{"formula": "tetragonal Ti₂Pd₂InBi (110)", "sg": "I4̄2d", "case": "from the bulk band edges", "xc": "ML-HSE06", "ionization energy [eV]": 4.4}
{"formula": "amorphous Zr46Hf43La11 oxynitride with 27% N", "xc": "ML-r²SCAN with HSE06's shift", "remark": "a learned potential made the glass; this method failed a lab check", "estimated Tauc gap [eV]": 3.5}
{"formula": "LaGdO3", "sg": "Pnma", "case": "(203) surface, from the bulk band edges", "xc": "ML-HSE06", "ionization energy [eV]": 6.0}
{"formula": "triclinic Ca₂V₂O₇(101) with a cubic Ba₃SnO(100) overlayer", "xc": "ML-r²SCAN+rVV10 with HSE06 band edges", "remark": "this method failed a lab check", "electron barrier [eV]": 0.5}